Q: What does ML-r2SCANh give for cubic antiperovskite K3OBr (remark: without LO-TO splitting)?
A: The highest-frequency Γ mode without LO–TO splitting is 253 cm-1.